Calculated results with some random noise added

At the approximate HSE06 level, In on Hf's site next to S on O's site in m-HfO2 (remark: In_Hf–S_O(+7) may not be converged; In_Hf–S_O(+5) can rearrange into a lower defect; In_Hf–S_O(+5) may not be converged; a level of In_Hf–S_O may be missing) shows a +7/+5 level, VBM-referenced of 0.51 eV.